# Values estimated by a neural network for materials that may not exist (not simulated directly)

Calculations on Au6CdMgSn6 (#13) with ML-r2SCAN yield a real part of the dielectric constant at a wavelength of 633 nm of -19.9.
With ML-r2SCAN, we obtain for Bi4S3SiY8 (#166) a real part of the dielectric constant at a wavelength of 633 nm of 6.1.
With ML-r2SCAN, we obtain for Ga7Mg12Sr2 (#147) a real part of the dielectric constant at a wavelength of 633 nm of -10.6.
Calculations on AlFe4Ti3 (#47) with ML-r2SCAN yield a real part of the dielectric constant at a wavelength of 633 nm of 14.1.
Calculations on BPtSr (#129) with ML-r2SCAN+rVV10 yield a real part of the dielectric constant at a wavelength of 633 nm of 0.5.
With ML-r2SCAN, we obtain for Co5In2Ni (#139) a real part of the dielectric constant at a wavelength of 633 nm of -7.5.
Calculations on V2Rh2Ga3Al (Cm) with ML-r2SCAN yield a real part of the dielectric constant at a wavelength of 633 nm of 4.7.
With ML-r2SCAN, we obtain for CuMgP2Pd (#160) a real part of the dielectric constant at a wavelength of 633 nm of -3.1.
Calculations on Sr3Ag2Al9 (Immm) with ML-r2SCAN yield a real part of the dielectric constant at a wavelength of 633 nm of -2.3.
With ML-r2SCAN, we obtain for BCo3GeY (#191) a real part of the dielectric constant at a wavelength of 633 nm of 0.1.
With ML-r2SCAN, we obtain for AuNiTi2 (#225) a real part of the dielectric constant at a wavelength of 633 nm of 2.3.
With ML-r2SCAN, we obtain for RuTi2Zn5 (#5) a real part of the dielectric constant at a wavelength of 633 nm of 2.3.
Calculations on BaAl10Ni2 (Fmmm) with ML-r2SCAN yield a real part of the dielectric constant at a wavelength of 633 nm of -15.5.
With ML-r2SCAN, we obtain for Pd2PtB (R3m) a real part of the dielectric constant at a wavelength of 633 nm of -7.4.
Calculations on CaTa6BeGa2Cu (P4/mmm) with ML-r2SCAN yield a real part of the dielectric constant at a wavelength of 633 nm of 1.7.
With ML-r2SCAN, we obtain for Ba5Ga10La15Mg6Zn (#186) a real part of the dielectric constant at a wavelength of 633 nm of -4.5.
Calculations on AlCd2Pd9Si6Sr (#25) with ML-r2SCAN yield a real part of the dielectric constant at a wavelength of 633 nm of -2.4.
Calculations on Al3Hf2Ni3 (#62) with ML-r2SCAN yield a real part of the dielectric constant at a wavelength of 633 nm of 1.2.
With ML-r2SCAN, we obtain for AlY2 (#194) a real part of the dielectric constant at a wavelength of 633 nm of -0.3.
Calculations on SrSc2RhB2 (Cmmm) with ML-r2SCAN yield a real part of the dielectric constant at a wavelength of 633 nm of 0.5.
Calculations on LaIrInN (P3m1) with ML-r2SCAN yield a real part of the dielectric constant at a wavelength of 633 nm of 4.2.
Calculations on GaIr2Zn2 (#127) with ML-r2SCAN yield a real part of the dielectric constant at a wavelength of 633 nm of 6.1.
With ML-r2SCAN, we obtain for MnNiSi2 (#123) a real part of the dielectric constant at a wavelength of 633 nm of 7.3.
With ML-r2SCAN, we obtain for SrAgPd (Imm2) a real part of the dielectric constant at a wavelength of 633 nm of -2.5.
With ML-r2SCAN, we obtain for Ge5Hf6 (#72) a real part of the dielectric constant at a wavelength of 633 nm of 7.8.
Calculations on La3Ni2Pt2Zn7 (#12) with ML-r2SCAN yield a real part of the dielectric constant at a wavelength of 633 nm of -5.9.
Calculations on Ta3Co7B2 (R-3m) with ML-r2SCAN yield a real part of the dielectric constant at a wavelength of 633 nm of -0.1.
With ML-r2SCAN, we obtain for AlZn3 (#71) a real part of the dielectric constant at a wavelength of 633 nm of -34.2.
With ML-r2SCAN, we obtain for CNSc4 (#10) a real part of the dielectric constant at a wavelength of 633 nm of 1.8.
Calculations on CaMn6As4 (P-6m2) with ML-r2SCAN yield a real part of the dielectric constant at a wavelength of 633 nm of 4.3.
Calculations on La6Mg4Bi3Pt2 (P-6m2) with ML-r2SCAN yield a real part of the dielectric constant at a wavelength of 633 nm of 3.9.
With ML-r2SCAN, we obtain for Ga2YZn10 (#69) a real part of the dielectric constant at a wavelength of 633 nm of -12.5.